Machine-learning estimates for possibly hypothetical materials.

With ML-HSE06 with spin–orbit coupling, we obtain for a CdSe/Hg0.375Cd0.625Se0.5625Te0.4375 heterostructure on a (110) CdTe substrate (remark: this method failed a lab check) a valence band offset of CdSe with respect to Hg0.375Cd0.625Se0.5625Te0.4375 of -0.4 eV. Calculations on a Zn0.9375Mg0.0625S0.6875Te0.3125/Al0.125Ga0.875As0.25Sb0.75 heterostructure on a (001) GaAs0.25Sb0.75 substrate with ML-HSE06 with spin–orbit coupling (remark: this method failed a lab check) yield a valence band offset of Zn0.9375Mg0.0625S0.6875Te0.3125 with respect to Al0.125Ga0.875As0.25Sb0.75 of -0.9 eV. Calculations on a Si0.40625Ge0.59375/Si0.71875Ge0.28125 heterostructure on a (001) Si0.75Ge0.25 substrate with ML-HSE06 with spin–orbit coupling (remark: this method failed a lab check) yield a valence band offset of Si0.40625Ge0.59375 with respect to Si0.71875Ge0.28125 of 0.3 eV. With ML-HSE06 with spin–orbit coupling, we obtain for an In0.0625Al0.0625Ga0.875Sb/In0.5625Ga0.4375As0.5625Sb0.4375 heterostructure on a (110) Al0.5625Ga0.4375Sb substrate (remark: this method failed a lab check) a valence band offset of In0.0625Al0.0625Ga0.875Sb with respect to In0.5625Ga0.4375As0.5625Sb0.4375 of 0.2 eV. With ML-HSE06 with spin–orbit coupling, we obtain for Si/Si0.71875Ge0.28125 on Si0.75Ge0.25(110) (remark: this method failed a lab check) a valence band offset of Si with respect to Si0.71875Ge0.28125 of -0.2 eV. With ML-HSE06 with spin–orbit coupling, we obtain for an InAs/In0.375Al0.625P0.25Sb0.75 heterostructure on a (110) InAs substrate (remark: this method failed a lab check) a valence band offset of InAs with respect to In0.375Al0.625P0.25Sb0.75 of -0.3 eV. With ML-HSE06 with spin–orbit coupling, we obtain for an In0.5Al0.125Ga0.375As/Si0.3125Ge0.6875 heterostructure on a (110) GaAs substrate (remark: this method failed a lab check) a valence band offset of In0.5Al0.125Ga0.375As with respect to Si0.3125Ge0.6875 of -0.2 eV. Calculations on an In0.1875Al0.8125P/GaAs heterostructure on a (001) AlAs0.8125P0.1875 substrate with ML-HSE06 with spin–orbit coupling (remark: this method failed a lab check) yield a valence band offset of In0.1875Al0.8125P with respect to GaAs of -0.9 eV. Calculations on an In0.5Al0.5As0.9375Sb0.0625/GaAs0.0625Sb0.9375 heterostructure on a (001) InP substrate with ML-HSE06 with spin–orbit coupling (remark: this method failed a lab check) yield a valence band offset of In0.5Al0.5As0.9375Sb0.0625 with respect to GaAs0.0625Sb0.9375 of -1.0 eV. Calculations on Si0.03125Ge0.96875/InAs0.4375P0.5625 on InP(001) with ML-HSE06 with spin–orbit coupling (remark: this method failed a lab check) yield a valence band offset of Si0.03125Ge0.96875 with respect to InAs0.4375P0.5625 of 0.8 eV. With ML-HSE06 with spin–orbit coupling, we obtain for a Si0.84375Ge0.15625/Si0.96875Sn0.03125 heterostructure on a (001) GaAs substrate (remark: this method failed a lab check) a valence band offset of Si0.84375Ge0.15625 with respect to Si0.96875Sn0.03125 of 0.0 eV. With ML-HSE06 with spin–orbit coupling, we obtain for Al0.625Ga0.375P/AlAs0.125P0.875 on Al0.1875Ga0.8125P(001) (remark: this method failed a lab check) a valence band offset of Al0.625Ga0.375P with respect to AlAs0.125P0.875 of 0.1 eV.